Estimates, from a fitted model

# ML-estimated formation energy [eV/atom]; ML-estimated incompressibility [GPa]; ML-estimated isotropic shear modulus [GPa]; ML-estimated T_m [K]; ML-estimated thermal conductivity [W m⁻¹ K⁻¹]
CoHCl3 | -0.94 19.3 10 520 1.7
Cd54Co17 | 0.07 79 33 890 14
Se0.57Te0.43 | -0.03 18.0 14 600 1.4
Ti2WO6 | -2.83 226 100 2000 4.7
BiP | -0.02 43.8 23 770 7.7
Rh2Si | -0.72 226 90 1900 13
La3Eu4Lu3O15 | -3.71 134 64 2400 3.0
HfBr0.861Cl2.009 | -1.86 18.4 12 860 4.0
SmHo3TaSbO11 | -3.38 166 80 2200 1.3
NdTaI3Cl5 | -1.53 15.0 7.9 710 0.59
In3Pt2 (space group P-3m1) | -0.56 123 48 1400 55
AgS3 | -0.04 22.8 11 630 0.77
KMnZr2F11 | -3.71 49.2 25 1100 1.4
Be10.4Zn2.6Ho | -0.21 112 100 1700 39
Ta11Pt | -0.16 223 90 2700 15
Ga0.52B1.48O3 | -2.57 107 72 1200 7.8